Predictions of a model fitted to DFT for materials that may not exist (not simulated directly)

With ML-r2SCAN+U, we obtain for cubic La3O6Ti (Ia-3) an incompressibility of 121 GPa. Calculations on Ba3NbO6 (R-3) with ML-r2SCAN meta-GGA yield an incompressibility of 77 GPa. Calculations on tetragonal PtTa2 (P4/mcc) with ML-r2SCAN meta-GGA yield an incompressibility of 249 GPa. Calculations on orthorhombic C14Nb4Ta9Ti4 (Fddd) with ML-r2SCAN meta-GGA yield an incompressibility of 285 GPa.